monolayer α-In2Se3 (tetrahedral In down) on Al(110); ML-r2SCAN+rVV10; energy per unit area to separate the interface into unrelaxed slabs 0.71 J/m2
Ca2MoO5 (space group C2); ML-DFT-HSE06; predicted band-gap energy 4.22 eV
Ni2CuAl2 (space group C2/c); ML-DFT-r2SCAN; predicted band-gap energy 0.00 eV
Ru2Al3Si (space group Cmc21), (2 1 0) slab; ML-DFT-r2SCAN; vacuum work function 4.50 eV
non-crystalline (SiO2)0.618(In2O3)0.124(TiO2)0.213(ZrO2)0.045; ML-r2SCAN with HSE06's shift (remark: a learned potential made the glass; this method failed a lab check); predicted Eg (Tauc) 4.49 eV
HfIr5Al4 (space group P4/mmm); ML-DFT-r2SCAN; Drude plasma frequency 5.02 eV
SrCuSb2O5 (space group P-1), (1 -1 1) slab, from the bulk band edges; ML-DFT-r2SCAN; IP 4.97 eV
β-Al0.5In0.5GaO3/β-Al1.5In0.25Ga0.25O3 on β-Al1.25Ga0.75O3(001); an ML model of a dielectric-dependent hybrid+SOC (remark: this method failed a lab check); valence band offset ΔEv (positive if lower in β-Al1.5In0.25Ga0.25O3) 0.58 eV